Properties predicted by machine learning for materials that may not exist

[ML-r2SCAN+rVV10 on a learned potential's paths] Li2SnSe3 (Cc), V_{Li} migration, ion charge: 1, path: the easiest: migration barrier = 0.45 eV
[ML-r2SCAN+rVV10] TiW(100) [bcc (100)] with a body-centered cubic W(110) overlayer (remark: this method failed a lab check): work of separation = 5.18 J/m²